Machine-learning estimates, not calculations

Within ML-r2SCAN+rVV10, Ti2AlC(0001) deposited on cubic ZnS(110) (remark: this method failed a lab check: work of separation) is found to have a work of separation of 2.98 J/m².

ZrMo2(100) deposited on PtSe2(0001) was studied in ML-r2SCAN+rVV10, where its work of separation equals 2.79 J/m².

Pm-3m LaPb3(100) on Cmc21 SrBi2Ta2O9(100) was studied in ML-r2SCAN+rVV10 (remark: this method failed a lab check: work of separation), where its work of separation equals 1.83 J/m².

SiSe2(010) deposited on LaOCl(001) was studied in ML-r2SCAN+rVV10, where its work of separation equals 0.38 J/m².

Within ML-r2SCAN+rVV10, Hf5Te4(110) deposited on YSi(010) is found to have a work of separation of 1.19 J/m².

Within ML-r2SCAN+rVV10, I4/mmm Pt2Si(100) on Fd-3m ZnGa2O4(100) (remark: this method failed a lab check: work of separation) is found to have a work of separation of 1.66 J/m².

Ti-terminated CaTiO3(010) (orthorhombic perovskite structure) covered by Re(0001) was studied in ML-r2SCAN+rVV10 (remark: this method failed a lab check: a work of adhesion's change between two substrates), where its work of separation equals 1.68 J/m².

Ru(10-11) deposited on PdTe2(0001) was studied in ML-r2SCAN+rVV10, where its work of separation equals 2.45 J/m².

Na2PtO2(010) deposited on NaBr(100) was studied in ML-r2SCAN+rVV10, where its work of separation equals 0.56 J/m².

Within ML-r2SCAN+rVV10, Li2O(111) deposited on Ag2GeS3(010) is found to have a work of separation of 0.73 J/m².

Within ML-r2SCAN+rVV10, CoSi2(110) (fluorite structure) covered by Ca(001) (remark: this method has passed no lab check, and failed one on pairs that react) is found to have a work of separation of 2.31 J/m².

Within ML-r2SCAN+rVV10, PtSi(011) deposited on MnGa(001) is found to have a work of separation of 3.13 J/m².

P-6m2 MoC(10-10) on P4mm BaTiO3(210) was studied in ML-r2SCAN+rVV10 (remark: this method failed a lab check: work of separation), where its work of separation equals 1.64 J/m².

Within ML-r2SCAN+rVV10, Ca2PI(10-14) deposited on ZrCoBi(110) is found to have a work of separation of 1 J/m².

Fm-3m Co2MnSn(100) on Fd-3m LaMg2(110) was studied in ML-r2SCAN+rVV10, where its work of separation equals 3.16 J/m².

SrSn2As2(0001) deposited on GeS(001) was studied in ML-r2SCAN+rVV10 (remark: this method failed a lab check: work of separation), where its work of separation equals 0.37 J/m².

Co2MnSi(110) deposited on Hf5Si3(10-10) was studied in ML-r2SCAN+rVV10, where its work of separation equals 4.07 J/m².

Pnma SrNbO3(010) on Cmcm HfSi2(010) was studied in ML-r2SCAN+rVV10, where its work of separation equals 2.59 J/m².

Within ML-r2SCAN+rVV10, Ba2ZrS4(001) deposited on Na4OI2(001) is found to have a work of separation of 0.22 J/m².

Within ML-r2SCAN+rVV10, IrSi(011) deposited on InN(10-10) (remark: this method failed a lab check: work of separation) is found to have a work of separation of 3.07 J/m².

Dy(0001) deposited on Nb3Te(111) was studied in ML-r2SCAN+rVV10, where its work of separation equals 2.97 J/m².

Within ML-r2SCAN+rVV10, Ni3Se2(10-11) deposited on Sn(110) is found to have a work of separation of 1.16 J/m².

Within ML-r2SCAN+rVV10, Ru(0001) deposited on Mo2GaC(0001) is found to have a work of separation of 5.75 J/m².

CoPt(100) deposited on TiAl(110) was studied in ML-r2SCAN+rVV10, where its work of separation equals 4.82 J/m².

Within ML-r2SCAN+rVV10, BaF2(111) deposited on AlP(111)A is found to have a work of separation of 1.07 J/m².

Within ML-r2SCAN+rVV10, cubic GaN(100) deposited on InGaSb2(100) [zincblende (110)] is found to have a work of separation of 2.1 J/m².

Within ML-r2SCAN+rVV10, Cd(0001) deposited on VH2(111) is found to have a work of separation of 1.34 J/m².

Within ML-r2SCAN+rVV10, NbRh3(100) deposited on tetragonal BaTiO3(100) (remark: this method failed a lab check: work of separation) is found to have a work of separation of 3.38 J/m².

Within ML-r2SCAN+rVV10, TiSe2(0001) deposited on Ti2C(111) is found to have a work of separation of 3.18 J/m².

Li(110) deposited on Sr4As2O(001) was studied in ML-r2SCAN+rVV10 (remark: this method failed a lab check: work of separation), where its work of separation equals 0.66 J/m².

B(01-12) deposited on RuIn3(001) was studied in ML-r2SCAN+rVV10, where its work of separation equals 2.81 J/m².

OsO2(101) (rutile structure) covered by Co(0001) was studied in ML-r2SCAN+rVV10 (remark: this method has passed no lab check, and failed one on pairs that react), where its work of separation equals 2.96 J/m².